These calculated values have been blurred a little, so none is exact

{"formula": "wurtzite beryllium oxide", "case": "diffusion of interstitial Ru, charge state +1, unpaired electrons: 1", "xc": "approximate r²SCAN", "energy barrier for migration within the (0 0 1) plane [eV]": 1.04}
{"formula": "rutile titanium dioxide", "case": "Si–vacancy pair moving on the Ti sublattice, charge state -4", "xc": "approximate r²SCAN", "ΔE_m for 3D migration [eV]": 1.41}
{"formula": "α-quartz silica", "case": "diffusion of interstitial Ar, charge state 0", "xc": "approximate r²SCAN", "migration barrier E_m in the [0 0 1] direction [eV]": 0.38}
{"formula": "SiC", "sg": "F-43m", "case": "H migration by the interstitial mechanism, 3C, charge +1", "xc": "approximate r²SCAN", "ΔE_m for 3D migration [eV]": 0.54}
{"formula": "zinc selenide", "case": "diffusion of interstitial C, charge state +2", "xc": "approximate r²SCAN", "ΔE_m for 3D migration [eV]": 0.89}
{"formula": "germanium", "case": "diffusion of interstitial Cr, charge state +1, unpaired electrons: 5", "xc": "approximate r²SCAN", "ΔE_m for 3D migration [eV]": 0.91}
{"formula": "gold", "case": "diffusion of interstitial H", "xc": "approximate r²SCAN", "ΔE_m for 3D migration [eV]": 0.46}
{"formula": "gallium arsenide", "case": "diffusion of interstitial Co, charge state +1, unpaired electrons: 2", "xc": "approximate r²SCAN", "remark": "The search reached its limit of time before it had tried every likely hop, so a lower path is likelier than usual", "ΔE_m for 3D migration [eV]": 0.78}